formula; space group; system; functional; remark; result
N18H11Br; P21; -; ML-DFT-HSE06; -; predicted band gap 5.19 eV
Au2EuSi2; I4/mmm; -; ML-DFT-r2SCAN; -; plasma frequency 4.52 eV
SrGe on a SiGe (110) substrate; -; -; ML-DFT-r2SCAN; -; interface energy 0.58 J/m²
Cu4RuHo; F-43m; -; ML-DFT-r2SCAN; 4f levels left out; predicted band gap 0.00 eV
Co3Tm3Si8; Immm; (103) face; ML-DFT-r2SCAN; -; work function 4.08 eV
Pt6MgSb; P4/mmm; (112) face; ML-DFT-r2SCAN; -; work function 5.00 eV
InAuCa2; Pnma; -; ML-DFT-r2SCAN; -; predicted band gap 0.00 eV
Pmc21 AlGaN2(100) [wurtzite (11-20)] on Cmcm Sr3Sn2O7(100); -; -; ML-r2SCAN+rVV10; this method failed a lab check; work of separation 2.33 J/m²
AlGa7Te8As16; Cmcm; -; ML-r2SCAN and r2SCAN+rVV10; -; static dielectric constant 14.5
Nb8Cs16Te21S3; Cm; Sc_Cs; an ML model of the study of a defect (r2SCAN+rVV10, against HSE06's band edges, with one trapped carrier's self-interaction removed); further charges may be stable; defect's formation energy in mid-gap, under the growth that favours it 2.69 eV
YPt3 on a ZnS (110) substrate; -; -; ML-DFT-r2SCAN; -; interface energy 0.37 J/m²
AlPO4 (0001) on a MgO2H2 (0001) substrate; -; -; ML-r2SCAN+rVV10 with HSE06 band edges; -; valence offset (film less substrate) 0.25 eV